Surrogate-model predictions for known or invented materials:

Formula & Symmetry & System & Method & Remark & Result \\
\hline
ordered Al$_{0.5}$Ga$_{1.5}$S$_3$ & #7 & - & ML-r²SCAN+rVV10 & - & shear modulus 24 GPa \\
SrI$_2$O$_6$ & #43 & - & ML-HSE06, on the structure from r²SCAN & - & electronic permittivity 3.2 \\
Ag$_2$Cr$_3$NbS$_8$ & #1 & - & ML-r2SCAN & - & hole mass 1.2 m_e \\
Ca$_9$Ga$_9$BiRu$_3$ & #25 & - & ML-r2SCAN & - & shear modulus 28 GPa \\
Mg2Sr6Cu3Co5O24 & P2 & - & ML-HSE06 & - & estimated band gap 0.0 eV \\
Li5InS4 & P21/m & - & ML-r²SCAN+rVV10 & - & static permittivity 12 \\
TaAl$_8$SiBr$_2$O$_{15}$ & #26 & (1 1 0) facet & ML-r²SCAN+rVV10 & - & surface energy 1.2 J/m2 \\
GeNiSi & Pnma & (210) surface & ML-r2SCAN & - & adsorption energy of F by r2SCAN -1.2 eV \\
Zr$_3$Sc$_2$Ru$_3$I$_{19}$Cl$_3$ & #15 & - & ML-r²SCAN+rVV10 & - & mean electron mass 5 m_e \\
AgInSiSe$_3$ & #9 & at a temperature of 300 K & ML-r2SCAN & - & isotopically pure lattice thermal conductivity 0.4 W/(m K) \\
Ti$_3$TaTe$_8$ & #166 & - & ML-r²SCAN+rVV10 & - & estimated band gap 0.0 eV \\
Mo$_3$Si(111) [Pm$\bar{3}$n]/HfS$_2$(0001) [P$\bar{3}$m1] & - & - & ML-r²SCAN+rVV10 & this method failed a lab check & work of separation 1.8 J/m² \\
Ag(001)/Ti-terminated 312 MAX-type Ti$_3$SiC$_2$(0001) & - & - & ML-r²SCAN+rVV10 & this method failed a lab check & work of separation 3.2 J/m² \\
IrPt$_4$Zn$_5$ & #139 & - & ML-r2SCAN & - & shear modulus 75 GPa \\
Fr$_6$Na$_2$MnW$_6$O$_{24}$·12H$_2$O & #166 & - & ML-r²SCAN+U+rVV10 & - & shear modulus 10 GPa \\
MoNI$_3$ in bilayer form & - & - & ML-r²SCAN+rVV10 & this method failed a lab check & work of separation 0.22 J/m² \\
Ca$_3$BeON$_2$ & #123 & - & ML-r2SCAN & - & mean electron mass 0.5 m_e \\
Sc$_5$ZnIn$_3$Te$_4$Se$_3$ & #87 & - & ML-r2SCAN & - & energy of formation -1.1 eV/atom \\
Ti$_3$SnGe$_3$TeO$_{16}$ & #2 & - & ML-PBEsol+U & - & electronic permittivity 5.5 \\
CaZr$_2$O$_9$ & #11 & - & ML-r²SCAN, quasi-harmonic to first order & - & mean linear thermal expansion at 300 K by r2SCAN 11 10⁻⁶/K \\
CuSbS$_2$(001) [Pnma]/V$_2$O$_5$(001) [P2$_1$/m] & - & - & ML-r²SCAN+rVV10 & this method failed a lab check & work of separation 0.4 J/m² \\
film of TmIn$_3$(100) [Pm$\bar{3}$m] on WO$_3$(100) [Pnma] & - & - & ML-r²SCAN+rVV10 with HSE06 band edges & this method failed a lab check; 4f levels left out & electron barrier -0.3 eV \\
Ni3CdB & Pm-3m & - & ML-r²SCAN, quasi-harmonic to first order & - & mean linear thermal expansion at 300 K by r2SCAN 12 10⁻⁶/K \\
Hg$_x$Mg$_{1-x}$Se (x = 0.6875)/InAs heterojunction, (001) orientation, at the in-plane lattice constant of InP & - & - & ML-HSE06 + SOC & this method failed a lab check & electron barrier from the first layer into the second 0.2 eV \\
CrN$_2$ & #187 & - & ML-r2SCAN & - & static permittivity 21 \\
bilayer SnCAsH3O3 & - & - & ML-r²SCAN+rVV10 & this method failed a lab check & work of separation 0.23 J/m² \\
FeAlO$_3$ & #148 & (2$\bar{1}$$\bar{1}$3) facet, from the bulk band edges & ML-r²SCAN+U & - & ionization energy 7.3 eV \\
Cr$_3$Si contact to 3C-SiC(001) & - & - & ML-r2SCAN & - & interface energy 2.8 J/m² \\
Y$_2$Si$_2$O$_7$ & #14 & Mg$_{Y}$ center & ML-DD-RSH-CAM & further charges may be stable & transition level above valence band (0/-1) 2.4 eV \\
SrCa$_3$Cd$_2$Br$_{12}$ & #185 & (21$\bar{3}$0) facet, from the bulk band edges & ML-r²SCAN+rVV10 & - & ionization energy 7.3 eV \\
Ba$_x$Pb$_{1-x}$TiO$_3$ (x = 0.5)/K$_x$Ag$_{1-x}$TaO$_3$ (x = 0.5) heterojunction, (001) orientation, at the in-plane lattice constant of AgTaO$_3$ & - & - & an ML model of a dielectric-dependent hybrid + SOC & this method failed a lab check & hole barrier from the first layer into the second 0.8 eV \\
Ca$_2$Zn$_2$O$_2$SeS & #156 & Va$_{Se}$ center & ML-DD-RSH-CAM & further charges may be stable & transition level above valence band (0/-1) 3.6 eV \\